Crystal	Space group	System	Method	Remark	Result
rhombohedral lanthanum iron silicide (LaFe$_{2}$Si)	No. 166	-	ML-PBEsol+SOC	-	electron-phonon resistivity at 300 K 38 micro-ohm cm
tetragonal magnesium palladium silicide (MgPd$_{5}$Si)	No. 123	-	ML-r²SCAN	-	formation energy from the elements -0.6 eV per atom
Gd3La5O12	P1	-	ML-r²SCAN	-	bulk modulus B 126 GPa
GdSb(100)/TiO$_{2}$(100) [P4$_{2}$/mnm] contact	-	-	ML-r²SCAN+rVV10 with HSE06 band edges	this method failed a lab check; 4f levels left out	Schottky barrier Φ$_{n}$ 0.4 eV
In$_{0.125}$Ga$_{0.875}$As/In$_{0.4375}$Al$_{0.4375}$Ga$_{0.125}$P heterojunction on Ge(110)	-	-	ML-HSE06+SOC	this method failed a lab check	conduction band discontinuity ΔE$_{c}$ (positive if higher in In$_{0.4375}$Al$_{0.4375}$Ga$_{0.125}$P) 0.3 eV
orthorhombic intermetallic Al$_{6}$In$_{2}$Bi$_{3}$Pt$_{3}$	No. 63	-	ML-r²SCAN	-	formation energy from the elements -0.5 eV per atom
cubic copper tin tungsten sulfide (Cu$_{6}$SnWS$_{8}$)	No. 216	Sb replacing Sn ($\mathrm{Sb_{Sn}}$), in the growth that favours it most	ML-r²SCAN with HSE06 band edges	further charges may be stable	defect formation energy E^f for a mid-gap Fermi level 0.2 eV
F-43m BN(111)A on R-3m B(10-11), fit 4	-	-	ML-r²SCAN+rVV10	this method failed a lab check	ideal work of separation (W$_{sep}$) 4.8 J/m^2
Al4GeSb2Te	I-42m	-	ML-r²SCAN+rVV10	-	formation energy from the elements -0.2 eV per atom
tetragonal intermetallic Ta$_{2}$Nb$_{5}$Au	No. 139	(101) facet	ML-r²SCAN	-	surface energy γ 2.5 J/m^2
orthorhombic lutetium zirconium oxide (Lu$_{2}$Zr$_{2}$O$_{7}$)	No. 38	-	ML-GGA-PBEsol	-	static relative permittivity 26
V(110)/PbSe(110) contact	-	-	ML-r²SCAN+rVV10 with HSE06 band edges	this method failed a lab check	Schottky barrier Φ$_{n}$ -0.3 eV
orthorhombic InMg$_{2}$Rb$_{3}$SeS$_{4}$	No. 31	carriers: holes	ML-HSE06 with spin-orbit coupling where it matters, averaged at 300 K, over all directions	-	avg. m$_{h}$* at the HSE06 level 2.0 m_0
ZrSi contact on AlGaN$_{2}$(000$\bar{1}$)	-	-	ML-r²SCAN	-	interface energy 0.6 J/m^2
tetragonal Ba$_{7}$Mg$_{14}$SiGe$_{7}$Ir$_{9}$	No. 123	-	ML-r²SCAN	-	bare plasma frequency ω$_{pl}$ 2.6 eV
rhombohedral copper manganese selenide (Cu$_{4}$MnSe$_{4}$)	No. 166	-	ML-HSE	-	estimated bandgap 0.0 eV